Estimates for ideal, clean interfaces

surrogate r2SCAN+rVV10 predicts that Ca(111) on HfO2(110) (polar orthorhombic hafnia structure) (remark: this method failed a lab check: a work of adhesion's change between two substrates) has a work of separation of 1.7 J/m^2.

surrogate r2SCAN+rVV10 gives the Co (0001)/K-ended KMgF3 (001) interface (remark: this method failed a lab check: a work of adhesion's change between two substrates) a work of separation of 0.3 J/m^2.

surrogate r2SCAN+rVV10 predicts that a film of CuAl2 (101) on KBr (100) (remark: this method failed a lab check: work of separation) has a work of separation of 0.3 J/m^2.

surrogate r2SCAN+rVV10 predicts that a film of NiSi2 (110) on ZnF2 (100) (remark: this method failed a lab check: work of separation) has a work of separation of 0.4 J/m^2.

surrogate r2SCAN+rVV10 gives a film of CoSi2 (111) on FeAl6 (111) a work of separation of 2.5 J/m^2.

surrogate r2SCAN+rVV10 predicts that a film of SrO2 (001) on PrOI (001) has a work of separation of 0.2 J/m^2.

surrogate r2SCAN+rVV10 gives Pnma SnSe(100) on P-3m1 CaCd2As2(10-11) a work of separation of 0.5 J/m^2.

surrogate r2SCAN+rVV10 predicts that a film of Pt (100) on Y2C (10-14) has a work of separation of 4.4 J/m^2.

surrogate r2SCAN+rVV10 predicts that a film of BeTe (100) on CaS (100) has a work of separation of 0.9 J/m^2.

surrogate r2SCAN+rVV10 gives Fm-3m Rb2O(111) on F-43m BeTe(111)B a work of separation of 1.2 J/m^2.

surrogate r2SCAN+rVV10 predicts that a film of Nb3B2 (110) on TaIr3 (110) has a work of separation of 5.5 J/m^2.

surrogate r2SCAN+rVV10 gives a film of TbHg (110) on Al (111) a work of separation of 2 J/m^2.

surrogate r2SCAN+rVV10 predicts that P4/mbm Nb3Si2(100) on Cmcm ScSi(010) has a work of separation of 3 J/m^2.

surrogate r2SCAN+rVV10 gives a film of Mo2N (101) on Mg (10-11) a work of separation of 3.1 J/m^2.

surrogate r2SCAN+rVV10 predicts that Pnma SrZrO3(010) on R-3m LiCoO2(10-14) has a work of separation of 2.1 J/m^2.

surrogate r2SCAN+rVV10 predicts that a film of TaN (10-10) [P-62m] on Si2N2O (110) (remark: this method failed a lab check: work of separation) has a work of separation of 3 J/m^2.

surrogate r2SCAN+rVV10 predicts that a film of HfRu (100) on MnO2 (100) (remark: this method failed a lab check: work of separation) has a work of separation of 4.7 J/m^2.

surrogate r2SCAN+rVV10 predicts that a film of HfSe3 (001) on Cs2O (0001) has a work of separation of 0.5 J/m^2.

surrogate r2SCAN+rVV10 predicts that a film of Ni3Sn4 (20-1) on LaRh (001) has a work of separation of 2.5 J/m^2.

surrogate r2SCAN+rVV10 predicts that a film of CuMnAs (001) on GaSb (100) (remark: this method failed a lab check: work of separation) has a work of separation of 1.8 J/m^2.

surrogate r2SCAN+rVV10 gives a film of Rb2HgO2 (101) on Ge (110) a work of separation of 0.5 J/m^2.

surrogate r2SCAN+rVV10 gives the Ag (111)/PbO (001) interface (remark: this method failed a lab check: a work of adhesion's change between two substrates) a work of separation of 0.6 J/m^2.

surrogate r2SCAN+rVV10 gives a film of ZrIr3 (100) on BaSi2O5 (100) (remark: this method failed a lab check: work of separation) a work of separation of 0.7 J/m^2.

surrogate r2SCAN+rVV10 gives a film of Rh (110) on HfSi (001) a work of separation of 4.8 J/m^2.